Estimated by a model fitted to DFT

Q: What does ML-predicted r2SCAN+rVV10 give for a tetragonal Y2BiO2 (103)/monoclinic ZrTe3 (001) stack?
A: The ideal work of separation is 0.78 J/m².

Task: estimate the ML-predicted r2SCAN+rVV10 result for a cubic pyrochlore Ca2Ta2O7 (100)/rhombohedral Fe2O3 (01-12) stack.
Answer: ideal work of separation 1.37 J/m²

Task: estimate the ML-predicted r2SCAN+rVV10 result for a tetragonal PrOCl (001)/cubic ZnAl2O4 (100) stack.
Answer: ideal work of separation 1.5 J/m²

Task: estimate the ML-predicted r2SCAN+rVV10 result for a trigonal CaSb2O6 (10-11)/orthorhombic CsO (011) stack.
Answer: ideal work of separation 0.51 J/m²

Task: estimate the ML-predicted r2SCAN+rVV10 result for a cubic FeRh (100)/tetragonal MoSi2 (101) stack.
Answer: ideal work of separation 3.98 J/m²

Q: What does ML-predicted r2SCAN+rVV10 give for P63/mmc NiAs(10-11) on Imm2 Cu2SnTe3(010)?
A: The ideal work of separation is 1.2 J/m².

Task: estimate the ML-predicted r2SCAN+rVV10 result for a cubic PtSn2 (111)/rhombohedral Sr2NI (11-20) stack (remark: this method failed a lab check: work of separation).
Answer: ideal work of separation 0.86 J/m²

Q: What does ML-predicted r2SCAN+rVV10 give for a cubic Co2MnSi (111)/rhombohedral LiPb (11-20) stack?
A: The ideal work of separation is 2.32 J/m².

Task: estimate the ML-predicted r2SCAN+rVV10 result for P63/mmc TaS2(0001) on P63mc MgTe(10-10) (remark: this method failed a lab check: work of separation).
Answer: ideal work of separation 0.44 J/m²

Q: What does ML-predicted r2SCAN+rVV10 give for a half-Heusler ZrCoBi (110)/tetragonal ScVO4 (100) stack?
A: The ideal work of separation is 1.53 J/m².

Q: What does ML-predicted r2SCAN+rVV10 give for a cubic CoAl (110)/cubic TaN (100) stack?
A: The ideal work of separation is 2.96 J/m².

Q: What does ML-predicted r2SCAN+rVV10 give for a hexagonal Tb (10-10)/cubic FeCo (110) stack?
A: The ideal work of separation is 3.75 J/m².